Ti₃C₂Cl₂/monolayer TiS₃ contact by ML-r2SCAN+rVV10 -> unrelaxed work of separation 0.28 J/m²
Ta₂Se/monolayer Bi₂Se₃ contact by ML-r2SCAN+rVV10 -> unrelaxed work of separation 0.33 J/m²
monolayer PdS2 on Ta(111) by ML-r2SCAN+rVV10 -> unrelaxed work of separation 7.24 J/m²
monolayer SnSe2 on Pd(111) by ML-r2SCAN+rVV10 -> unrelaxed work of separation 2.02 J/m²